Rough figures, taken from calculations and perturbed at random

bixbyite scandium oxide (space group Ia-3, cubic), C diffusing interstitially, +4 charge state by approximate r2SCAN meta-GGA -> migration barrier for 3D percolation 2.26 eV